# Neural-network predictions for possibly hypothetical materials (not calculations)

Ca15Cu6Sb4As2S12 (space group C2/m), (20-1) surface
functional: ML-r²SCAN+rVV10
VBM depth below vacuum: 3.59 eV

Zn in Al at 900 K
functional: ML-r²SCAN
GB segregation free energy: -0.16 eV

GaZr2SbO8 (space group Immm)
functional: ML-r²SCAN
bulk modulus B: 214 GPa

Si(110)/AlInP2(112) [zincblende (110)] junction
functional: ML-r²SCAN+rVV10 with HSE06 band edges
VBM of Si relative to AlInP2: 0.57 eV

amorphous Ti–Si (25 at.% Ti and 75 at.% Si, 2.551 g/cc)
functional: ML-r²SCAN
remark: a learned potential made the glass
total dielectric constant (electronic + ionic): 20.4

NbTi on top of HfSiO4
functional: ML-r²SCAN
remark: a learned potential made the glass
work of adhesion Wad for rigid separation: 2.79 J/m^2

Ni(111) on NaF(001) (rock salt structure)
functional: ML-r²SCAN+rVV10
remark: this method failed a lab check
W_sep: 0.42 J/m^2

ZrGe(001) on top of MgAg(110)
functional: ML-r²SCAN+rVV10
remark: this method failed a lab check
W_sep: 1.84 J/m^2

amorphous Si86Ti14 oxide
functional: ML-r²SCAN
remark: a learned potential made the glass
total dielectric constant (electronic + ionic): 4.53

orthorhombic LiSrCeTe3 (space group Cmcm)
functional: ML-r²SCAN+rVV10
heat of formation: -1.71 eV per atom

hexagonal Zr6Re6AlSi5 (space group P-62m)
functional: ML-r²SCAN
heat of formation: -0.76 eV per atom

HfVS3 (space group C2/m), V and S on each other's sites, charge: 0
functional: ML-r²SCAN
formation energy of a pair of neighbouring anti-site defects: 7.01 eV

amorphous Ta65Ba27Nb8 oxide
functional: ML-r²SCAN
remark: a learned potential made the glass
total dielectric constant (electronic + ionic): 16.4

MgTi2O5(110)/RbTmO2(10-14) junction, fit 2
functional: ML-r²SCAN+rVV10 with HSE06 band edges
remark: 4f levels left out
VBM of MgTi2O5 relative to RbTmO2: -0.90 eV

monoclinic InAlSeS2 (space group Cc), H interstitial (H_{i})
functional: ML-HSE06
remark: further charges may be stable
transition level ε(+1/0) measured from the VBM: 2.13 eV

monoclinic InYBr6 (space group C2)
functional: ML-HSE06
estimated VBM–CBM gap: 3.78 eV